Estimates, from a fitted model

The standard ML-estimated lattice constant a of CoSr2C2 (space group P-3m1, #164) is 5.56 Å.
ML-estimated lattice constant a of MgSrO2 (space group Fm-3m, #225) at 300 K: 3.063 Angstrom